ML estimates for known or invented materials (not calculations).

crystal & symmetry & system & theory & result \\
\hline
C14H10Y2AlO4S4 & P-1 & - & ML-r2SCAN+rVV10 & predicted direct band gap deformation potential ∂E$_{g}$,dir/∂ln V 0.6 eV \\
OsOSe & P4/nmm, no. 129 & - & ML-r²SCAN & absorptive part of the interband relative permittivity at 2 eV 13 \\
Sn$_{3}$BSb$_{5}$Pb$_{3}$O$_{20}$ & C2/m, no. 12 & - & ML-r2SCAN shifted to the HSE06 gap & direct absorption edge (α = 1 μm⁻¹) 3.6 eV \\
Tl$_{3}$Al$_{4}$Sb$_{3}$S$_{18}$ & R3, no. 146 & for T = 300 K & ML-r2SCAN+rVV10 & median heat-carrier lifetime 8 ps \\
Na2O & Pnma & (001) surface & ML-r²SCAN & isotropic part of the surface stress tensor (positive for tension) 0.4 N/m \\
Ge$_{3}$As$_{2}$Se$_{3}$ & P1, no. 1 & - & ML-r2SCAN+rVV10 shifted to the HSE06 gap & birefringence value (Δn) at λ = 589 nm 0.5 \\
SnBaSeS & P2$_{1}$/c, no. 14 & - & ML-r2SCAN+rVV10 & Young's modulus 40 GPa \\
Ni2CuZn5 & I4/mmm & - & ML-r²SCAN & absorptive part of the interband relative permittivity at 5 eV 7.8 \\
SiRh2 & Cmcm & - & ML-r²SCAN & minimum unscreened ħω_p over polarizations 3.1 eV \\
Ti6V3Co9Pd2Au8 & P-3m1 & - & ML-r²SCAN & transverse contraction ratio 0.34 \\
TeSnS$_{3}$ & Pnma, no. 62 & - & ML-r2SCAN+rVV10 & C12 18 GPa \\
Eu$_{2}$BeO$_{4}$ & Pa$\bar{3}$, no. 205 & - & ML-r2SCAN shifted to the HSE06 gap & long-wavelength refractive index 2.0 \\
C$_{16}$H$_{12}$N$_{6}$Pd & P2$_{1}$/c, no. 14 & - & ML-r2SCAN+rVV10 shifted to the HSE06 gap & direct absorption edge (α = 1 μm⁻¹) 3.3 eV \\
In$_{4}$Pa$_{3}$Sc$_{17}$Hf$_{3}$N$_{30}$ & P$\bar{1}$, no. 2 & - & ML-r²SCAN & volume 12 Å^3/atom \\
Co$_{3}$Pa$_{6}$Zr$_{9}$Se$_{8}$S$_{15}$ & P$\bar{4}$m2, no. 115 & - & ML-r²SCAN & spin polarization at the Fermi level 19 % \\
Y$_{3}$Lu$_{3}$Si$_{2}$NiS$_{14}$ & P3, no. 143 & for T = 300 K & ML-r²SCAN & wave-like tunneling share of κ$_{L}$ in percent 18 \\